# A fitted model's guesses for known or invented materials

According to ML-r2SCAN+U, NaGaCr2O4 (P-3m1) has a formation energy from the elements of -2.01 eV/atom.
At the ML-r2SCAN meta-GGA level, double perovskite barium yttrium niobate shows a formation energy from the elements of -3.40 eV/atom.
At the ML-r2SCAN meta-GGA level, LaBe2As4Pd3Pt3 (P4/mmm) shows a formation energy from the elements of -0.63 eV/atom.
At the ML-r2SCAN meta-GGA level, AlRhCoCr (F-43m) shows a formation energy from the elements of -0.44 eV/atom.